# Learned estimates of DFT results for materials that may not exist (not first-principles results)

According to ML-r²SCAN, V2Co3Ga in P-3m1 has a vibrational free energy (100 K) of 38.5 meV/atom. At the ML-r2SCAN+rVV10 level, a-GeBaO$_x$N$_y$ (Ge:Ba = 87:13, O:N = 36:64) (remark: a learned potential made the glass) shows a mean coordination of the cations of 4.76. At the ML-r²SCAN level, W$_2$Zn in I4/mmm shows a lowest plasma frequency of 3.69 eV. At the ML-HSE06, on the structure from r2SCAN+U, of the electrons alone, at long wavelengths level, K$_2$FeScSi$_4$O$_{12}$ in C2 shows a birefringence of 0.035. At the ML-r²SCAN level, YMg$_2$Ni$_9$ in P4/mmm shows a cohesive energy of 4.24 eV/atom. At the ML-r²SCAN level, ordered Hf$_{0.625}$Ti$_{0.375}$N in R$\bar{3}$m shows a volume of 10.9 Å³ per atom. At the ML-r²SCAN level, CdPtO2 in R-3m shows a cohesive energy of 3.88 eV/atom. According to ML-r²SCAN, AgPr₂(CRb₂)₂F₃ in C2/c has a strongest infrared line's intensity of 1227 km/mol.